crystal & space group & case & theory & remark & result \\
\hline
Ho$_7$Rh$_6$Sn$_{23}$ & P$\bar{3}$m1, No. 164 & - & ML-DFT-r2SCAN & - & ρ$_{0λ}$ product 45.0 ×10⁻¹⁶ Ω m² \\
Hf$_2$C & Pnnm, No. 58 & - & ML-DFT-r2SCAN & - & lateral contraction ratio ν 0.247 \\
Ge8Br3Cl9F4 & C2/m & - & ML-r2SCAN+SOC & - & band gap E$_g$ including spin-orbit coupling (r2SCAN) 3.12 eV \\
P21212 Pd7Se4(100) on Pm-3m TiIr3(111) & - & - & ML-r2SCAN+rVV10 & - & interfacial contact potential -0.08 eV \\
La$_3$In$_{13}$Ga$_2$NiMo$_2$ & C2/m, No. 12 & - & ML-DFT-r2SCAN & - & ε′(633 nm) -2.2 \\
NaZn(PO3)F2 & P63/m & at 300 K & ML-DFT-r2SCAN & - & phonon frequency at which cumulative κ$_{lat}$ reaches 90% of the total 202 cm⁻¹ \\
K$_2$Ca$_3$Zn$_3$S$_7$ & Pnma, No. 62 & - & ML-r2SCAN+rVV10 & - & elastic stiffness constant C$_{44}$ 25.1 GPa \\
PdTe$_2$(0001) (P$\bar{3}$m1)/Lu$_2$SiO$_5$(10$\bar{1}$) (C2/c) stack & - & - & ML-r2SCAN+rVV10 & - & shortest film–substrate distance 2.59 Å \\
Pd$_{15}$Rh & P$\bar{6}$m2, No. 187 & - & ML-DFT-r2SCAN & - & bare intraband plasma frequency ħω_p 5.41 eV \\
ZnTe & - & I$_{\mathrm{Te}}$ & ML-r2SCAN+rVV10 with HSE06 band edges & further charges may be stable & transition level ε(+1/0) measured down from the CBM 0.03 eV \\
BiAgO$_4$ & Fddd, No. 70 & - & ML-r2SCAN+U & - & Fermi-level DOS including spin-orbit effects 0.135 per eV per atom \\
LaBiNi$_2$O$_6$ & R3, No. 146 & 300 K & ML-r2SCAN+U & - & phonon frequency at which cumulative κ$_{lat}$ reaches 90% of the total 108 cm⁻¹ \\
Ni2SiGe4 & R-3m & - & ML-DFT-r2SCAN & - & imaginary part of the interband dielectric function at 0.5 eV 47 \\
C$_{13}$H$_{15}$F$_2$NO$_2$ & P$\bar{1}$, No. 2 & - & ML-r2SCAN+rVV10 & - & energy separation to the next conduction band 0.08 eV \\
Sc$_2$Pt$_2$Ge$_3$ & Cmcm, No. 63 & - & ML-DFT-r2SCAN & - & imaginary part of the interband dielectric function at 5 eV 9.8 \\
Zr$_3$IrAl$_3$Sn$_2$ & P$\bar{6}$2m, No. 189 & - & ML-DFT-r2SCAN & - & 650 nm reflectance 52.0 % \\